Estimates, from a fitted model

For each compound: ML-estimated Debye temperature [K]; ML-estimated enthalpy of formation [eV atom⁻¹]; ML-estimated Young modulus [GPa]; ML-estimated average atomic volume [Å³ per atom]; ML-estimated bulk modulus B [GPa]
SnMgSb₂ is 218 -0.21 44.9 33.6 43.9
TeAsRh is 350 -0.58 201 19.31 140
cubic AsNiTe (P2₁3) is 288 -0.28 136 18.61 94
La0.7Ge0.3 is 199 -0.66 61 30.8 45.9
Ca0.15Sr0.85Pd3P is 231 -0.84 114 17.73 108
hexagonal Ga₂CoSc₆ (P6̄2m) is 358 -0.52 103 20.3 74
Co₂MgCe₂ is 211 -0.19 58 21.0 58
GdO2 is 402 -3.28 167 13.23 160